Surrogate-model predictions

4H-SiC (P63mc), O on C's site next to Zn on Si's site | ML-HSE06 (remark: shallow levels aren't counted) | distance of the +1/0 level below the conduction band: 3.1 eV